# A fitted model's guesses

Compound  Space group  Case  Method  Remark  Result
tetragonal magnesium metatitanate  P4₂22  Ti/Mg site exchange, charge: 0  ML-DFT (r2SCAN)  -  ΔE for site exchange of a nearby atom pair 0.82 eV
orthorhombic Na₂SmWO₄(TaO₄)  Ibca  -  ML-hybrid DFT (HSE06)  4f levels left out  estimated VBM–CBM gap 5.87 eV
(31-2)-oriented monoclinic Ni₅Mo₃Ir₂ surface  C2/m  -  ML-DFT (r2SCAN)  -  electron work function 5.04 eV
rhombohedral CaPd₆Al₁₂  R-3m  -  ML-DFT (r2SCAN)  -  plasma energy 2.68 eV
Nb2VAu2  I4/mmm  neutral Au vacancy, Au-rich  ML-DFT (r2SCAN)  -  formation energy E_f 1.70 eV
Zn(0001) on Sr-ended SrZrO3(101) (orthorhombic perovskite structure)  -  -  ML-r²SCAN+rVV10  this method failed a lab check  work of separation W_sep 0.88 J/m²
CaZrRh  P4/nmm  -  ML-DFT (r2SCAN)  -  modulus of elasticity in shear 18.9 GPa
rhombohedral ordered BeTe₀.₅Se₀.₅  R3m  -  ML-r²SCAN and r²SCAN+rVV10  -  static dielectric constant ε0 7.8
rhombohedral As₄CaO₉  R-3  -  ML-DFT (r2SCAN)  -  hole effective mass mh* 2.92 m₀
(10-12)-oriented trigonal SrCd₂As₂ surface  P-3m1  -  ML-DFT (r2SCAN)  -  specific surface energy 0.61 J/m²
InTe(111)/rhombohedral Rb₂O(10-14), lattice match 2  -  -  ML-r²SCAN+rVV10  this method failed a lab check  work of separation W_sep 0.74 J/m²
monoclinic Pb₃Fe₁₀SnO₂₀  C2/m  -  ML-r²SCAN+U  -  conduction-band effective mass 10.4 m₀
orthorhombic Ca₉In₂O₁₂  Cmcm  -  ML-hybrid DFT (HSE06)  -  heat of formation -2.68 eV per atom
film of PbTa on a-HfSiO₄, with 7 O/nm² at the interface  -  -  ML-DFT (r2SCAN)  a learned potential made the glass  ideal work of separation with unrelaxed surfaces 1.32 J/m²
(010)-oriented monoclinic OsPt₃Ge₄ surface  Pm  -  ML-RPBE  -  RPBE Ead(CO) -1.43 eV
InAl3P4  P-43m  Al migration by the interstitial mechanism, charge: 3, path: the easiest  ML-r²SCAN on a learned potential's paths  -  migration energy ΔEm 1.66 eV
Au in Pd at 700 K  -  -  ML-DFT (r2SCAN)  -  free energy of grain boundary segregation -0.15 eV
(130)-oriented orthorhombic Ag₅Au₂In surface  Pbam  -  ML-DFT (r2SCAN)  -  electron work function 4.51 eV
orthorhombic RaVN₃  Cmcm  -  ML-hybrid DFT (HSE06)  -  estimated VBM–CBM gap 1.10 eV
monoclinic FeBiW₂O₉  P2/c  -  ML-r²SCAN+U  -  conduction-band effective mass 8.2 m₀
monoclinic Fr₃Ge₂C₁₂S₃Br₁₉  P2/m  -  ML-r²SCAN+rVV10  -  hole effective mass mh* 3.3 m₀
S dissolved in Ni at 900 K  -  -  ML-DFT (r2SCAN)  -  free energy of grain boundary segregation -1.19 eV
triclinic Ag₈Cu₈Cd₇HfGe₈S₃₂  P1  -  ML-hybrid DFT (HSE06)  -  estimated VBM–CBM gap 1.72 eV
tetragonal La₂MnZnAs₂O₂  P-4m2  -  ML-DFT (r2SCAN)  -  modulus of elasticity in shear 43.2 GPa